Surrogate-model predictions

With ML-HSE06, we obtain for the complex formed by an oxygen interstitial defect and beryllium substituting for gallium (O(i)–Be(Ga)) in zinc blende gallium monophosphide (F-43m) a binding energy E_b for Fermi energy at mid-gap (energy released on pairing) of 0.38 eV.

With ML-estimated HSE06, we obtain for the complex formed by a tin antisite on the oxygen site and potassium substituting for tin (Sn(O)–K(Sn)) in α-tin(II) oxide (P4/nmm) (remark: shallow levels aren't counted) an E_CBM - E(3+/1+) of 0.05 eV.

With ML-estimated HSE06, we obtain for the complex formed by an oxygen self-interstitial and iron substituting for hafnium (O(i)–Fe(Hf)) in monoclinic hafnium(IV) oxide (P21/c) a binding energy E_b for neutral defects (energy released on pairing) of 0.71 eV.

Calculations on the complex formed by an oxygen vacancy and silicon substituting for oxygen (V(O)–Si(O)) in cubic diindium trioxide with surrogate HSE06 (remark: shallow levels aren't counted) yield an E(2+/1+) - E_VBM of 1.75 eV.

Calculations on Ta migration by the vacancy mechanism in CoSi2 (Fm-3m) (fluorite-type, on Si's site, paired with a vacancy of Si) with ML-estimated r2SCAN yield a migration barrier of 2.16 eV.

With ML-estimated r2SCAN, we obtain for H migration by the interstitial mechanism in ZnTe (F-43m) (zinc-blende, charge +1) a migration barrier of 0.51 eV.

Calculations on the complex formed by a sodium interstitial defect and a nitrogen interstitial defect (Na(i)–N(i)) in quartz (silicon(IV) oxide) (P3221) with surrogate HSE06 (remark: shallow levels aren't counted) yield an E(2+/1+) - E_VBM of 1.07 eV.

Calculations on the complex formed by hafnium substituting for magnesium and boron substituting for magnesium (Hf(Mg)–B(Mg)) in rock salt magnesium monoxide with ML-estimated HSE06 yield a binding energy E_b for (B(Mg)-Hf(Mg))^{×} formed from B(Mg)^{×} + Hf(Mg)^{×} (energy released on pairing) of 1.75 eV.

Calculations on the complex formed by chlorine substituting for nitrogen and carbon substituting for nitrogen (Cl(N)–C(N)) in wurtzite aluminium nitride with ML-predicted HSE06 yield a binding energy E_b for (C(N)-Cl(N))^{••} formed from C(N)^{×} + Cl(N)^{••} (energy released on pairing) of 0.23 eV.

Calculations on the complex formed by a manganese interstitial defect and oxygen substituting for arsenic (Mn(i)–O(As)) in zinc blende gallium monoarsenide with ML-predicted HSE06 (remark: shallow levels aren't counted) yield an E(0/1-) - E_VBM of 1.25 eV.

With ML-HSE06, we obtain for the complex formed by chlorine substituting for nitrogen and carbon substituting for gallium (Cl(N)–C(Ga)) in wurtzite gallium mononitride (remark: shallow levels aren't counted) an E(3+/1+) - E_VBM of 2.17 eV.

With estimated r2SCAN, we obtain for P migration by the interstitial mechanism in InGaZnO4 (P2/m) (ordered crystalline, charge -1) a migration barrier of 0.98 eV.

Calculations on the complex formed by an iron interstitial defect and gallium substituting for lanthanum (Fe(i)–Ga(La)) in A-type lanthanum sesquioxide with ML-HSE06 (remark: shallow levels aren't counted) yield an E(1+/0) - E_VBM of 3.39 eV.

Calculations on interstitial sulfur diffusion in carborundum (SiC) (F-43m) (3C, -2 charge state) with ML-estimated r2SCAN yield a migration barrier of 1.87 eV.

With ML-estimated HSE06, we obtain for the complex formed by phosphorus substituting for oxygen and fluorine substituting for oxygen (P(O)–F(O)) in alpha-aluminum(III) oxide a binding energy E_b for (F(O)-P(O))^{••••••} formed from F(O)^{•} + P(O)^{•••••} (energy released on pairing) of -1.37 eV.

Calculations on the complex formed by molybdenum substituting for gallium and lanthanum substituting for gallium (Mo(Ga)–La(Ga)) in cubic gallium(III) antimonide with ML-estimated HSE06 yield a binding energy E_b for (La(Ga)-Mo(Ga))^{×} formed from La(Ga)^{×} + Mo(Ga)^{×} (energy released on pairing) of 0.1 eV.

With surrogate HSE06, we obtain for B on Ce's site next to Fe on Ce's site in ceria (CeO2) (Fm-3m) (remark: shallow levels aren't counted) an E(1+/0) - E_VBM of 1.04 eV.

Calculations on zinc-vacancy-assisted migration of zinc-site tungsten in zinc monosulfide (ZnS) (F-43m) (zinc-blende, neutral) with surrogate r2SCAN yield a migration barrier of 1.87 eV.

Calculations on the complex formed by a chlorine interstitial defect and boron substituting for zirconium (Cl(i)–B(Zr)) in zircon-type ZrSiO4 with ML-HSE06 yield a binding energy E_b for (B(Zr)-Cl(i))′′ formed from B(Zr)′ + Cl(i)′ (energy released on pairing) of 1.08 eV.

With ML-estimated HSE06, we obtain for the complex formed by scandium substituting for silicon and carbon substituting for nitrogen (Sc(Si)–C(N)) in β-trisilicon tetranitride (P63/m) (remark: shallow levels aren't counted) an E(1+/0) - E_VBM of 0.44 eV.

Calculations on the complex formed by a cobalt interstitial defect and lithium substituting for calcium (Co(i)–Li(Ca)) in fluorite calcium difluoride with ML-predicted HSE06 yield a binding energy E_b for (Li(Ca)-Co(i))^{••} formed from Li(Ca)^{×} + Co(i)^{••} (energy released on pairing) of 2.06 eV.

With ML-predicted HSE06, we obtain for Bi on C's site next to interstitial H in C (Fd-3m) (remark: shallow levels aren't counted) an E(0/1-) - E_VBM of 5.01 eV.

With surrogate HSE06, we obtain for the complex formed by phosphorus substituting for lanthanum and hafnium substituting for aluminum (P(La)–Hf(Al)) in rhombohedral lanthanum aluminium oxide a binding energy E_b for neutral defects (energy released on pairing) of 1.72 eV.

Calculations on the complex formed by a sodium interstitial defect and fluorine substituting for oxygen (Na(i)–F(O)) in sinoite (disilicon dinitride oxide) with surrogate HSE06 yield a binding energy E_b for (F(O)-Na(i))^{×} formed from F(O)′ + Na(i)^{•} (energy released on pairing) of 1.53 eV.

Calculations on the complex formed by a potassium interstitial defect and a substitutional gold atom (K(i)–Au(Si)) in elemental silicon-I with ML-estimated HSE06 yield a binding energy E_b for (Au(Si)-K(i))′ formed from Au(Si)′ + K(i)^{•} + e⁻ (energy released on pairing) of 1.02 eV.

With ML-predicted HSE06, we obtain for C on O's site next to a vacancy of Ti in anatase TiO2 (I41/amd) (remark: shallow levels aren't counted) an E(4+/2+) - E_VBM of 1.54 eV.

With ML-predicted HSE06, we obtain for the complex formed by a fluorine interstitial defect and silicon substituting for hafnium (F(i)–Si(Hf)) in ordered Hf0.5Zr0.5O2 (Pc) (an ordered alloy) (remark: shallow levels aren't counted) an E_CBM - E(1+/0) of 4.72 eV.

With estimated HSE06, we obtain for the complex formed by titanium substituting for yttrium and fluorine substituting for oxygen (Ti(Y)–F(O)) in cubic yttrium sesquioxide (remark: shallow levels aren't counted) an E(0/2-) - E_VBM of 5.41 eV.

Calculations on interstitial bromine diffusion in tungsten(IV) sulfide (WS2) (P63/mmc) (bulk 2H, +3 charge state) with ML-r2SCAN yield a migration barrier of 1.17 eV.

Calculations on the complex formed by a boron vacancy and chlorine substituting for arsenic (V(B)–Cl(As)) in cubic boron monoarsenide (F-43m) with ML-HSE06 yield a binding energy E_b for neutral defects (energy released on pairing) of 3.65 eV.

With ML-predicted HSE06, we obtain for the complex formed by a hydrogen interstitial defect and lutetium substituting for zinc (H(i)–Lu(Zn)) in wurtzite zinc monoxide (remark: shallow levels aren't counted) an E(2+/0) - E_VBM of 2.45 eV.

With ML-estimated HSE06, we obtain for Ba on Sn's site next to interstitial C in rutile SnO2 (P42/mnm) a binding energy E_b for (Ba(Sn)-C(i))^{×} formed from Ba(Sn)′′ + C(i)^{••} (energy released on pairing) of 2.51 eV.